Calculated results with some random noise added

approximate HSE06 gives interstitial Au atoms carrying total charge +1 in ZnO (space group P63mc) (wurtzite) a long-range migration barrier (in all three dimensions) of 1.39 eV.
approximate r2SCAN predicts that the Zr interstitial carrying total charge +2 in rhombohedral YOF (unpaired electrons: 2) (remark: In r2SCAN the search met a form with two or more host atoms on other elements' sites, 4.4 eV under the path's top; If the spin changes on the way, to 0 unpaired electrons, the barrier in r2SCAN could be as low as 4.44 eV; If the spin changes on the way, to 0 unpaired electrons, the barrier in HSE06 could be as low as 4.43 eV) has a hopping barrier for long-range diffusion (within the (0 0 1) plane) of 4.33 eV.
approximate r2SCAN gives the B_Ga–V_Ga complex in charge state -3 in Ga2O3 (β-phase) a hopping barrier for long-range diffusion (along [0 1 0]) of 1.85 eV.
approximate r2SCAN gives interstitially diffusing Pd carrying total charge 0 in ZnSe (space group F-43m) (zinc-blende) (remark: The lowest form's or the saddle's largest moves, in the smaller cell and then in HSE06, add up to over 0.8 Å, so HSE06's value is less sure) a migration barrier (in all three dimensions) of 0.39 eV.
approximate HSE06 predicts that In on interstitial sites in the +3 charge state in HfO2 (monoclinic) has a migration barrier (within the (-1 0 2) plane) of 2.7 eV.
approximate r2SCAN predicts that diffusing Ge interstitials [+2] in Si2N2O (orthorhombic) has a migration barrier (along [0 0 1]) of 0.04 eV.
approximate r2SCAN predicts that interstitial C atoms carrying total charge +4 in GeO2 (space group P42/mnm) (rutile) has a migration enthalpy (along [0 0 1]) of 1.86 eV.
approximate r2SCAN predicts that the Nb_Co-V_Co pair in CoSi2 (space group Fm-3m) (fluorite-type) has a migration barrier (in all three dimensions) of 2.8 eV.
approximate r2SCAN gives In atom at an interstitial site, q = +1 in MoS2 (bulk 2H) (remark: r2SCAN's barrier changed by -0.25 eV from the smaller supercell to the larger, so it may not be converged in the cell's size) a migration energy (within the (0 0 1) plane) of 1.9 eV.
approximate r2SCAN predicts that interstitial Ta diffusion in InGaZnO4 (space group P2/m) (ordered crystalline, charge +5) (remark: The r2SCAN search in the smaller supercell gave a path whose top lies 0.4 eV above this path's highest saddle in that same cell; In r2SCAN a form with the displaced host atom further from the guest, or the host further rearranged, lies up to 1.2 eV below the lowest compact form) has a hopping barrier for long-range diffusion (along [0 1 0]) of 1.87 eV.
approximate r2SCAN gives vacancy-mediated Pt_Ni (V_Ni partner) in Ni (fcc) a migration barrier (in all three dimensions) of 1.88 eV.
approximate r2SCAN predicts that ruthenium migration by the interstitial mechanism in Y3Al5O12 (space group Ia-3d) (garnet, charge +4, unpaired electrons: 2) (remark: In r2SCAN a form with the displaced host atom further from the guest, or the host further rearranged, lies up to 0.2 eV below the lowest compact form) has a rate-limiting migration barrier (in all three dimensions) of 2.07 eV.
approximate r2SCAN predicts that Ge on interstitial sites with charge +2 in BN (zinc-blende) has a long-range migration barrier (in all three dimensions) of 4.72 eV.
approximate HSE06 gives the interstitial Cu atom carrying total charge +1 in La2O3 (hexagonal) a rate-limiting migration barrier (within the (0 0 1) plane) of 0.08 eV.
approximate HSE06 gives interstitially diffusing Si with charge 0 in rhombohedral LaAlO3 (remark: r2SCAN's barrier changed by -0.34 eV from the smaller supercell to the larger, so it may not be converged in the cell's size) a migration barrier (in all three dimensions) of 1.65 eV.
approximate r2SCAN gives Au migration by the interstitial mechanism in AlAs (space group F-43m) (zinc-blende, charge -1) a long-range migration barrier (in all three dimensions) of 0.99 eV.
approximate r2SCAN predicts that Mn in interstitial configuration in the +2 charge state in InP (zinc-blende, unpaired electrons: 5) has an activation energy for migration (in all three dimensions) of 1.02 eV.
approximate r2SCAN predicts that Co_i carrying total charge +1 in GaSb (space group F-43m) (zinc-blende, unpaired electrons: 2) (remark: The search reached its limit of time before it had tried every likely hop, so a lower path is likelier than usual) has a migration barrier (in all three dimensions) of 0.25 eV.
approximate r2SCAN gives Nb_Ta with a neighbouring V_Ta in bcc Ta a rate-limiting migration barrier (in all three dimensions) of 0.68 eV.
approximate r2SCAN gives the interstitial Cr atom with charge +1 in bulk 2H-WSe2 (unpaired electrons: 5) an energy barrier for diffusion (excluding formation) (within the (0 0 1) plane) of 0.81 eV.
approximate HSE06 predicts that nickel migration by the interstitial mechanism in AlN (space group P63mc) (wurtzite, charge +2, unpaired electrons: 2) has an activation energy for migration (within the (0 0 1) plane) of 1.68 eV.
approximate r2SCAN predicts that Zn substituting Al and migrating via a Al vacancy in Al (space group Fm-3m) (fcc) has a migration enthalpy (in all three dimensions) of 1.21 eV.
approximate r2SCAN gives Sb atom at an interstitial site, q = +3 in ZrSiO4 (space group I41/amd) (zircon-type) an energy barrier for diffusion (excluding formation) (along [0 0 1]) of 1.67 eV.
approximate r2SCAN gives Sn atom at an interstitial site with charge 0 in silicon (remark: In r2SCAN a form with the displaced host atom further from the guest, or the host further rearranged, lies up to 0.1 eV below the lowest compact form) a migration barrier (in all three dimensions) of 0.83 eV.